Rough figures, taken from calculations and perturbed at random.

Approximate r2SCAN meta-GGA | W migration by the vacancy mechanism in Ru (P63/mmc, hcp, on Ru's site, paired with a vacancy of Ru) | migration barrier (in all three dimensions) | 2.2 eV
As for the F interstitial paired with a substitutional C impurity at the Si site in zinc-blende Si0.5Ge0.5 (ordered alloy phase) (remark: the host may rearrange around C_Si–F_i(0); C_Si–F_i(-1) can rearrange into a lower defect), the metastable transition level below conduction band (0/-1) with approximate HSE06 hybrid DFT comes out at 0.64 eV.
The binding energy (positive if they attract) (Fermi level at the valence band's top) obtained with approximate HSE06 hybrid DFT for a Zn vacancy paired with a substitutional N impurity at the O site in zinc oxide (ZnO) (remark: N_O–v_Zn(+3) can rearrange into a lower defect; N_O–v_Zn can rearrange into a lower defect; the host may rearrange around N_O(+3)) is 4.77 eV.
If you need the electron barrier from the first layer into the second for an InGaAs (In fraction 0.375)/InAsP (P fraction 0.375) heterostructure (substrate: InP(001)), approximate HSE06 + spin-orbit coupling gives -0.1 eV.
For Nb-vacancy-assisted migration of Nb-site Mg in niobium (Nb), we find the approximate r2SCAN meta-GGA solute-vacancy binding energy (positive if they attract) to be 0.30 eV.
In the approximate r2SCAN meta-GGA description of interstitial H at the Ge/Si(110) interface (sheet concentration of 1.59×10¹⁴ atoms/cm²), the partition energy (inside Ge less inside Si) is about 0.10 eV.
